Ba7CaCu16O16 (No. 42)
functional: ML-r²SCAN
electron effective mass m*: 1.06 m_0

ScSnCoIn (F-43m), (311) surface
functional: ML-r²SCAN
E_vac − EF: 3.96 eV

Zr6ZnSb (No. 225)
functional: ML-r²SCAN
formation enthalpy: -0.27 eV/atom

Al8Cu15Ni15Sn2 (No. 189)
functional: ML-r²SCAN
resistivity ρ at 300 K: 10.4 μΩ cm

Sc3Al8IrO18(100) (No. 11)
functional: ML-r²SCAN
E_surf: 1.50 J/m^2

Tc2Os3C (No. 164)
functional: ML-r²SCAN
resistivity ρ at 300 K: 11.7 μΩ cm

SrTi0.25Hf0.75O3/Sr0.5Ba0.5HfO3 interface, strained to La0.5Bi0.5ScO3 (001)
functional: an ML model of a dielectric-dependent hybrid+SOC
remark: this method failed a lab check
conduction-band offset (Ba0.5Sr0.5HfO3 minus SrHf0.75Ti0.25O3): 0.92 eV

SnTi2O6 (C2/m)
functional: ML-HSE
static relative permittivity: 30.1

CaTb2Al2Si2Ir4 (No. 1)
functional: ML-r²SCAN
B0: 134 GPa

Ti33N40 (No. 83)
functional: ML-r²SCAN
G: 174 GPa

NaTaO3(120) with a CuPd(110) overlayer
functional: ML-r2SCAN+rVV10
remark: this method failed a lab check
work of separation W_sep: 0.82 J/m^2

Be3P2 (P63mc)
functional: ML-r²SCAN
estimated E_gap: 0.83 eV

Zr3ScPd6 (No. 150)
functional: ML-r²SCAN
G: 34.8 GPa

Sr3BP3 (Cmce)
functional: ML-r²SCAN
ε∞ (r2SCAN): 6.88

Li7TaO6 (No. 146), substitutional magnesium on the lithium site (MgLi)
functional: ML-r2SCAN with HSE06 band edges
remark: further charges may be stable
(+/0) thermodynamic transition level above the valence band edge: 5.00 eV

β-In0.5Al0.5GaO3/β-In0.5Al1.5O3 interface, strained to β-Al0.25In0.25Ga1.5O3 (010)
functional: an ML model of a dielectric-dependent hybrid+SOC
remark: this method failed a lab check
valence-band offset (β-Al0.5In0.5GaO3 minus β-Al1.5In0.5O3): 0.44 eV

α-Zn2SiO4(12-3-1) contacted by tetragonal MoO2(101), fit 2
functional: ML-r2SCAN+rVV10 with HSE06 band edges
remark: this method failed a lab check
Schottky barrier Φn: 1.11 eV

La4Al2O9 (No. 14), substitutional magnesium on the aluminum site (MgAl), in the growth that favours it most
functional: ML-r2SCAN with HSE06 band edges
remark: further charges may be stable
E_form (EF at midgap): -0.01 eV

Mg6RuO8 (No. 225)
functional: ML-r²SCAN
G: 98 GPa

Ni(100)/1L PbI2 junction
functional: ML-r2SCAN+rVV10 with HSE06 band edges
remark: this method failed a lab check
Schottky barrier Φn: 1.00 eV

Tm2GeO5 (No. 2), interstitial hydrogen atom (H(i))
functional: an ML model of the study of a defect (r2SCAN, against HSE06's band edges)
remark: further charges may be stable
defect formation energy at mid-gap under the most favorable growth conditions: 0.66 eV

Pd2Te2Se (P21/m)
functional: ML-r2SCAN+rVV10
remark: without LO-TO splitting
highest phonon wavenumber at q = 0 (without LO–TO splitting): 210 cm-1

Ag2BiInS4 (No. 13)
functional: ML-r²SCAN
ε_inf: 12.7

melt-quenched amorphous Ge10As13S77 (at.%)
functional: ML-HSE
remark: a learned potential made the glass
estimated band gap Eg excluding band-tail states: 3.03 eV